Estimates, from a fitted model

Each compound, then its ML-estimated fundamental band gap [electron volts]
Tl$_{2}$AgSbS$_{3}$: 1.7
Cs$_{2}$Be$_{3}$S$_{4}$: 4.3
Te$_{0.95}$W$_{0.05}$O$_{3}$: 3.2
In0.99Cd0.02Sb0.98Te0.01: 0.30
CoRe$_{1.99}$Mo$_{0.01}$O$_{8}$: 2.7
Hg$_{3}$Bi$_{2}$(SeCl$_{4}$)$_{2}$: 3.1
Sr$_{2}$Ni$_{0.1}$Zn$_{0.9}$TeO$_{6}$: 4.1
Tl$_{2}$Se$_{0.8}$Te$_{0.2}$: 0.40
Cs$_{3}$GeSbSe$_{7}$: 1.7
rhombohedral Cs$_{2}$Ba(SO$_{3}$)$_{2}$ (R-3m, rhombohedral): 5.8
monoclinic LaAgGeS$_{4}$ (P2$_{1}$/c, monoclinic): 2.8
Zn0.59Cd0.41Se: 2.2
Ga$_{2}$CuO$_{4}$: 2.7
Eu$_{0.99}$SeSn$_{0.01}$: 2.2
RbTa0.1Nb0.9Se2O7: 4.0
Zn$_{0.07}$Mn$_{0.93}$Ga$_{2}$Se$_{4}$: 2.5
Sr$_{2}$SiS$_{4}$: 3.9
Ho4Ga0.7In0.3SbS9: 2.1
Sn$_{0.13}$Ge$_{0.87}$Se: 1.1
hexagonal O$_{0.4}$N$_{1.6}$ (P6$_{3}$/mmc, hexagonal): 5.1
Cr$_{2}$Mo$_{0.15}$Te$_{0.85}$O$_{6}$: 2.3
Tm(CuSe)$_{3}$: 0.9
SbOBr: 3.0
Zr$_{2}$V$_{3}$FeO$_{13}$: 2.1